Machine-learning estimates, not calculations

| crystal | symmetry | system | functional | remark | result |
|---|---|---|---|---|---|
| wurtzite ZnO | - | Ga_Zn-Te_O complex | ML-HSE06 | - | binding energy with pair and constituents neutral 0.05 eV |
| β-Si3N4 | P63/m | C_Si-Mg_Si complex | surrogate HSE06 | - | binding energy associated with C_Si(+1) + Mg_Si(0) → C_Si–Mg_Si(+1) 1.54 eV |
| silicon | - | one Li atom in an interstitial position and a single Li interstitial on neighbouring sites | ML-HSE06 | - | binding energy (positive if they attract) (Li_i(+1) + Li_i(+1) → Li_i–Li_i(+2)) -0.39 eV |
| Sc2O3 | - | Cu interstitial carrying total charge +2, bixbyite | ML-r2SCAN | - | activation energy for migration 1.11 eV |
| ferroelectric orthorhombic HfO2 | - | interstitial Cu next to interstitial Cu | estimated HSE06 | - | binding energy of the pair in charge state -2 0.66 eV |
| zinc-blende GaP | - | As on P's site next to Be on Ga's site | ML-predicted HSE06 | shallow levels aren't counted | 0/-1 level relative to the VBM 0.04 eV |
| α-Al2O3 | R-3c | vacancy left by a missing O atom paired with interstitial Cr at nearest-neighbour distance | surrogate HSE06 | - | binding energy (positive if they attract) (v_O(0) + Cr_i(0) → v_O–Cr_i(0)) 1.61 eV |
| wurtzite AlN | - | nearest-neighbor pair of a Zr_Al substitution and O on the N site | ML-estimated HSE06 | - | binding energy associated with O_N(+1) + Zr_Al(+1) → O_N–Zr_Al(+2) -0.6 eV |
| monoclinic ZrO2 | P21/c | Sc_Zr-V_Zr complex | estimated HSE06 | - | complex binding energy with E_F at the conduction band's bottom -0.57 eV |
| ZnSe | F-43m | Ru_i in charge state +2, zinc-blende | ML-predicted r2SCAN | - | diffusion barrier 1 eV |
| MgO | Fm-3m | interstitially diffusing Al in the -1 charge state, rock-salt | estimated r2SCAN | - | energy barrier for diffusion (excluding formation) 1.24 eV |
| diamond-cubic Ge | Fd-3m | Mg on Ge's site next to interstitial vanadium (V, which isn't a vacancy) | ML-estimated HSE06 hybrid DFT | - | binding energy of the complex (Mg_Ge′′ + vanadium_i•• -> (Mg_Ge–vanadium_i)×, isolated defects minus complex) 1.47 eV |
| ZnTe | F-43m | Zr_Zn + V_Zn complex carrying total charge -2, zinc-blende | ML-estimated r2SCAN | - | activation energy for migration 1.52 eV |
| c-In2O3 | - | La substituting for In and the N_O substitutional defect on neighbouring sites | ML-estimated HSE06 | - | binding energy of the complex formed via La_In(0) + N_O(+3) → La_In–N_O(+3) 0.17 eV |
| ZrSiO4 | - | mobile interstitial As in the +3 charge state, zircon-type | surrogate r2SCAN | - | migration barrier 1.32 eV |
| diamond (C) | - | Be-on-C substitution in the first coordination shell of a single Au atom replacing C | ML-HSE06 | shallow levels aren't counted | +1/0 level, VBM-referenced 0.66 eV |
| bixbyite Y2O3 | - | Al on Y's site next to La on Y's site | ML-predicted HSE06 | shallow levels aren't counted | +1/0 charge-state transition energy above the VBM 0.89 eV |
| β-Ga2O3 | - | beryllium replacing a gallium atom next to an extra, interstitial sodium atom | ML-HSE06 | shallow levels aren't counted | +1/0 level relative to the VBM 0.61 eV |
| HfZrO4 | Pc | first-neighbour pair formed by the Na_Zr substitutional defect and the Sc-on-Hf substitution, an ordered alloy | ML-estimated HSE06 | - | binding energy (positive if they attract) (between neutral defects) 0.9 eV |
| zinc-blende CdTe | F-43m | complex of Ti on the Cd sublattice and As substituting for Te at nearest-neighbour separation | surrogate HSE06 | - | stabilization energy of the pair in As_Te(-1) + Ti_Cd(+2) → As_Te–Ti_Cd(+1) 0.89 eV |
| cubic BAs | F-43m | O atom occupying an As site next to interstitial Li | estimated HSE06 | - | binding energy (positive if they attract) (between neutral defects) 1.94 eV |
| rutile SnO2 | P42/mnm | N substituting for O next to a Li_i interstitial | estimated HSE06 | shallow levels aren't counted | ε(+6/+5) − E_V 0.34 eV |
| alpha-quartz SiO2 | P3221 | rhenium substituting for silicon next to an extra, interstitial fluorine atom | ML-estimated HSE06 | shallow levels aren't counted | thermodynamic +1/0 level above the valence band 2.63 eV |
| cuprite Cu2O | - | +1 state of Pd in interstitial configuration | estimated HSE06 | - | migration barrier 0.54 eV |